Estimated by a model fitted to DFT

* diamond (C), substitutional Sn on the C sublattice beside Sb at a C site: ML-estimated HSE06 binding energy of the +1 complex -3.4 eV
* Si2N2O [Cmc21], As on Si's site next to a vacancy of O: ML-estimated HSE06 reaction energy gain for As_Si(-1) + v_O(0) → As_Si–v_O(-1) 1.82 eV
* 4H-SiC, nearest-neighbour configuration of substitutional Co on the C site and Te occupying one C site: estimated HSE06 neutral binding energy 1.37 eV
* wurtzite GaN, complex of interstitial fluorine and a manganese atom at an interstitial site: ML-HSE06 fixed-charge binding energy (q = +1) 1.47 eV
* HfO2 [Pca21], Si replacing an O atom beside substitutional Mo on the Hf sublattice: ML-estimated HSE06 binding energy for E_F pinned at the conduction band's bottom -0.28 eV
* bixbyite In2O3 [Ia-3], W on the In sublattice directly beside W occupying one In site: ML-HSE06 binding energy (positive if they attract) (W_In(+3) + W_In(+3) → W_In–W_In(+6)) -2.49 eV
* β-Si3N4, missing N atom beside the N vacancy: estimated HSE06 E_B (neutral) 1.67 eV
* cubic GaAs, As at an interstitial site next to a single P atom replacing As: ML-predicted HSE06 pair binding energy at total charge -1 0.5 eV